Estimated by a model fitted to DFT

When Pm-3n W(111) on P63/mmc Zn(0001) is calculated with ML-r²SCAN+rVV10, the work of interfacial separation is 3.9 J/m2.

We ran ML-r²SCAN+rVV10 on P4/mmm TaRu(110) on Cmcm BaZnOS(001) (remark: this method failed a lab check: work of separation) and found that its work of interfacial separation is 1.5 J/m2.